Machine-learning estimates, not calculations

1. ScRh3 (100)/Co2MnGa (100): surrogate r²SCAN+rVV10 work of separation per unit area 6.06 J/m²
2. HfSi2 (010)/Ta2AlC (0001): surrogate r²SCAN+rVV10 work of separation per unit area 5.21 J/m²
3. HfIr3 (100)/HoHg (110): surrogate r²SCAN+rVV10 work of separation per unit area 3.99 J/m²
4. YAg (100)/YNi2 (111): surrogate r²SCAN+rVV10 work of separation per unit area 2.88 J/m²
5. Pd (110)/Ag5SbS4 (010): surrogate r²SCAN+rVV10 (remark: this method failed a lab check: work of separation) work of separation per unit area 2.79 J/m²
6. 4H SiC(11-20) on P4/mmm TlAlF4(001): surrogate r²SCAN+rVV10 work of separation per unit area 0.54 J/m²
7. Fm-3m Co2FeAl(111) on Fm-3m Co2MnSi(111): surrogate r²SCAN+rVV10 work of separation per unit area 6.35 J/m²
8. Pnma NiSi(001) on I-42m NiSi3P4(100): surrogate r²SCAN+rVV10 (remark: this method failed a lab check: work of separation) work of separation per unit area 2.09 J/m²
9. In2Si2O7 (010)/InGaO3 (10-12): surrogate r²SCAN+rVV10 work of separation per unit area 1.57 J/m²
10. Dy (0001)/LiGa (100): surrogate r²SCAN+rVV10 work of separation per unit area 2.14 J/m²
11. Cs2S (100)/ZnSnF6 (01-12): surrogate r²SCAN+rVV10 work of separation per unit area 0.66 J/m²
12. LuTaO4 (010)/LaSeF (0001): surrogate r²SCAN+rVV10 work of separation per unit area 0.78 J/m²